Surrogate-model predictions

ML-predicted HSE06 predicts that Zn substituting for In in the first coordination shell of the Si_O substitutional defect in bixbyite In2O3 (Ia-3) (remark: shallow levels aren't counted) has a E(+5/+3) − E_VBM of 1.73 eV.
surrogate HSE06 gives the O vacancy paired with a single Si atom replacing Be at nearest-neighbour distance in bromellite (BeO) (remark: shallow levels aren't counted) a thermodynamic charge transition level (+2/+1) from the valence band of 5.8 eV.
ML-HSE06 gives a complex of B at an Al site and an extra, interstitial Mn atom in θ-Al2O3 (C2/m) (remark: shallow levels aren't counted) an energy of the +1/0 transition above the valence band top of 4.47 eV.
ML-estimated HSE06 predicts that the Br_Te-Li_i complex in sphalerite-type CdTe (remark: shallow levels aren't counted) has a location of ε(+2/0) above the valence band edge of 1.41 eV.